Estimates for ideal, clean interfaces

| Crystal | Theory | Remark | Work of separation W_sep [J/m²] |
|---|---|---|---|
| cubic FeNi3 (111)/cubic InAs (111)A stack | ML-predicted r2SCAN+rVV10 | this method failed a lab check: work of separation | 2.33 |
| Fd-3m ZnAl2O4(110) on F-43m CdS(110) | ML-predicted r2SCAN+rVV10 | - | 1.08 |
| orthorhombic YSi (010)/orthorhombic Ru4Si3 (001) stack | ML-predicted r2SCAN+rVV10 | - | 3.41 |
| tetragonal Ni2B (211)/cubic MgAg (100) stack | ML-predicted r2SCAN+rVV10 | - | 3.01 |
| trigonal Ni2In3 (10-10)/monoclinic ZnV2O6 (10-1) stack | ML-predicted r2SCAN+rVV10 | this method failed a lab check: work of separation | 0.97 |
| L10 NbIr (110)/orthorhombic NiGe (001) stack | ML-predicted r2SCAN+rVV10 | - | 3.74 |
| hexagonal Ta2GaC (0001)/AlB2-type ThNi2 (10-10) stack | ML-predicted r2SCAN+rVV10 | - | 5.22 |
| P42/mnm CrO2(101) on P21/c HfO2(10-1) | ML-predicted r2SCAN+rVV10 | this method failed a lab check: work of separation | 2.14 |